Surrogate-model predictions for materials that may not exist (not calculations).

Y₃Mg₂CrO₈ (space group R-3m), absolute temperature 300 K
functional: ML-r2SCAN
monoisotopic lattice thermal conductivity: 15.9 W/m·K

NaCa₁₅Zn₁₅GaTe₃₂ (space group P1)
functional: ML-HSEsol
ΔH_f: -1.13 eV/atom

BaCd₂O₃ (space group Imm2)
functional: ML-HSE06
remark: without LO-TO splitting
highest phonon wavenumber at q = 0 (without LO–TO splitting): 503 1/cm

CaMgMnN₂ (space group C2/c)
functional: ML-r2SCAN
static dielectric constant κ: 17.4

Ni₂Ga₃/3C-SiC(001) interface
functional: ML-r2SCAN with HSE06 band edges
remark: this method failed a lab check
Schottky barrier Φ_n: 0.68 eV

ZnAlON (space group Pmc2₁), Cr on the Al site (Cr_Al)
functional: ML-HSE06
remark: further charges may be stable
ε(0/1-) − E_v: 3.10 eV

V₈Co₆Ge₂RuRh₃ (space group P-3m1)
functional: ML-r2SCAN
bare plasma frequency ω_pl: 2.04 eV

ordered Ga₀.₅Sc₀.₅N (space group Pna2₁), antisite N on the Ga sublattice (N_Ga)
functional: ML-HSE06
remark: further charges may be stable
ε(0/1-) − E_v: 2.42 eV

BaCaLaBiO₆ (100) surface (space group Pc), from the bulk band edges
functional: ML-r2SCAN
VBM depth below vacuum: 5.74 eV

Co₇₃Si₈Zr₁₉ metallic glass
functional: ML-r2SCAN
remark: a learned potential made the glass
formation energy: -0.11 eV/atom

CaAuNb₂ (space group Cmcm)
functional: ML-r2SCAN
intrinsic resistivity at 300 K: 39.8 micro-ohm cm

rhombohedral Pb₂ScNbO₆ (space group R3), Tl on the Pb site (Tl_Pb)
functional: an ML model of the study of a defect (r2SCAN, against HSE06's band edges)
remark: further charges may be stable
mid-gap defect formation energy in the most favourable chemical-potential limit: -0.12 eV